| crystal | space group | theory | remark | result |
|---|---|---|---|---|
| amorphous silicon titanium oxynitride (Ti/(Si+Ti) = 0.04, N/(N+O) = 0.14) | - | ML-hybrid DFT (HSE06) | a learned potential made the glass | predicted electronic gap counting tail states 3.87 eV |
| Pt$_{13}$Ga$_{2}$ | Pbam | ML-DFT (r2SCAN) | - | free-carrier plasma frequency 4.00 eV |